Cr3Si4O12 (P1) was studied in ML-r²SCAN+U, where its hole mass (along c) equals 11.2 m_e. CsKRb2Li2Sb2 (P-6m2) was studied in ML-r²SCAN+rVV10, where its hole mass (along c) equals 5.6 m_e.